Approximate values from a learned model for possibly hypothetical materials.

formula  space group  method  ionic permittivity
ordered Ba0.75Sr0.25Tl2SnO6  R-3  ML-DFT (r2SCAN)  15.1
K3Zn2F7  I4/mmm  ML-DFT (r2SCAN)  5.8
Rb3TaF8  P63mc  ML-DFT (r2SCAN)  4.29
Al2RuCl8  C2  ML-r2SCAN+U+rVV10 and HSE06  1.15
SrCo2F6  P-31m  ML-r2SCAN+U and HSE06  4.05
Co3LuRu2O9  P63/mmc  ML-r2SCAN and HSE06  10.0
BaCa3Bi2O  I4mm  ML-r2SCAN and r2SCAN+rVV10  10.2
MgZn2Ti3O8  C2/m  ML-r2SCAN+U and HSE06  13.3
Rb2Ca2As3P3O18  R32  ML-DFT (r2SCAN)  4.39
Ca2Ta3ZnBi3F30  Pca21  ML-r2SCAN and r2SCAN+rVV10  7.3
Ba3LiSc6P6O23  R3  ML-DFT (r2SCAN)  8.8
Mn3VO6  Cmc21  ML-r2SCAN+U and HSE06  10.1
CdSbAsO6  P-31c  ML-r2SCAN and r2SCAN+rVV10  6.6
Co4Ag4SeS3O16F4  C2/c  ML-DFT (r2SCAN)  5.7
CaFeBi3B2O10  Cmc21  ML-r2SCAN+U and HSE06  24.1
Li2BaPu2O7  I4/mmm  ML-DFT (r2SCAN)  16.0
Ca3Lu2Te2S4  P21/c  ML-r2SCAN and r2SCAN+rVV10  7.7
SrNb2O4  Pbcm  ML-DFT (r2SCAN)  3.68
NiFe2Sb2(VO4)6  R-3  ML-r2SCAN+U and HSE06  5.9
RbGaSnO4  I-4  ML-r2SCAN and r2SCAN+rVV10  3.78
cesium tetrachloroplatinate  P4/mmm  ML-r2SCAN and r2SCAN+rVV10  1.74
RbCrV2O7  P2/c  ML-r2SCAN+U and HSE06  7.4
Sr9Ge4O  I4/m  ML-DFT (r2SCAN)  18.8
Rb3NaMnCl6  R-3c  ML-r2SCAN+U+rVV10 and HSE06  3.15